These calculated values have been blurred a little, so none is exact

1. alpha-Al2O3 [R-3c], substitutional La on the Al sublattice paired with an O atom at an interstitial site: approximate HSE06 fixed-charge binding energy for La_Al(0) + O_i(0) → La_Al–O_i(0) 1.25 eV
2. monoclinic HfO2 [P21/c], S occupying one O site next to an extra F atom between lattice sites: approximate HSE06 (remark: S_O–F_i(+6) can rearrange into a lower defect; S_O–F_i(+6) may not be converged; S_O–F_i(+5) can rearrange into a lower defect; the host may rearrange around S_O–F_i(+5); S_O–F_i(+5) may not be converged; S_O–F_i can rearrange into a lower defect) transition level above valence band (+6/+5) 0.64 eV
3. α-quartz SiO2 [P3221], F on O's site next to N on O's site: approximate HSE06 complex binding energy, F_O(-1) + N_O(-1) → F_O–N_O(-2) -0.51 eV
4. 4H-silicon carbide, complex of substitutional vanadium on the Si site and interstitial F: approximate HSE06 hybrid DFT E_bind (neutral defects, > 0 is attractive) 2.09 eV